ML estimates for real and hypothetical materials (not simulated directly)

formula	method	areal energy density of the interface [J m⁻²]
AlN(10-10) with a Ni$_2$Si overlayer	ML-r²SCAN	2.38
Ni5Ga3 on Si(111), with segregated Ba	ML-r²SCAN	0.14
BP(110) with a Ta overlayer	ML-r²SCAN	0.64
N-terminated diamond(001) with a CuGa$_2$ overlayer	ML-r²SCAN	3.01
Si(111) with a ScGe overlayer	ML-r²SCAN	0.51
β-Ga$_2$O$_3$(100) with a Sn overlayer	ML-r²SCAN	1.05
MgPd on 6H-SiC(000-1)	ML-r²SCAN	1.80
ZnTe(001) with a Mo$_2$C overlayer	ML-r²SCAN	1.77
GaN(0001) with a Zr$_5$Si$_3$ overlayer	ML-r²SCAN	0.42
ZrPd3 on Si(110), with segregated Pt	ML-r²SCAN	0.33
InGaAs$_2$(110) with a Zr$_5$Ge$_3$ overlayer	ML-r²SCAN	0.16
α-Ga$_2$O$_3$(0001) with a PdGa overlayer	ML-r²SCAN	1.47